To the reader: each result here is what a machine-learned model estimates the named functional would give, not a calculation or measurement. Some random noise has been added.

Checked the estimated r2SCAN dopant segregation energy (positive if the dopant prefers the semiconductor interior to every interface site) for the ZrGe2 (C49)/SiGe(110) interface with one Ti atom in an interstitial position (remark: an idealized interface) and got about -2.4 eV.
For reference, the estimated r2SCAN dopant segregation energy for Ir (fcc) on Si(111) with one N atom in an interstitial position at the interface (remark: an idealized interface) is -1.4 eV.
The estimated HSE06 value of the defect-pair binding energy (all species neutral, positive for attraction) for substitutional La adjacent to substitutional Pd on the Si site in Si (Fd-3m) is 2.0 eV.
Our estimated r2SCAN+rVV10 estimate of the interfacial work of separation (both surfaces relaxed, impurity retained by the one that binds it more strongly) for a layer of Sn(100) on a substrate of B-type pentoxide-type Ta2O5(100) with 1.2e15 S atoms per square centimetre sandwiched between them (remark: this method failed a lab check: a work of adhesion's change between two substrates) is 0.3 J/m².
For a system consisting of the nearest-neighbour configuration of the Au interstitial and substitutional Ru on the Ge site in SiGe, ordered as zinc blende (the real alloy is random) (remark: all defects neutral), the estimated HSE06 defect-pair binding energy is 1.6 eV.
According to estimated HSE06, the pairing energy (isolated neutral defects minus neutral pair, positive if bound) for Br substituting for S and Ru at an interstitial site in adjacent positions in the bulk 2H-MoS2 lattice equals -0.1 eV.
The entry for substitutional Mo on the Hf site adjacent to Ti at an interstitial site in monoclinic HfO2 records the estimated HSE06 binding energy (neutral pair relative to its separate neutral parts, positive if bound) as about 5.1 eV.
As for the Tl(0001)/B-ended TaB2(0001) (aluminium diboride structure) interface after the addition of O at 5.4 atoms per nm² (remark: this method has passed no lab check, and failed one on pairs that react), the impurity-modified work of separation with estimated r2SCAN+rVV10 comes out at 1.4 J/m².
In the estimated HSE06 description of a pair of adjacent defects in ZrSiO4 comprising a single Ti interstitial and substitutional Sr on the Zr site, the binding energy (cost of moving the two defects far apart, all species neutral) is about 7.2 eV.
We consider the nearest-neighbour configuration of Cr occupying one Ge site and a single Si atom replacing Ge in germanium (remark: all defects neutral), for which the estimated HSE06 pair binding energy is 0.4 eV.
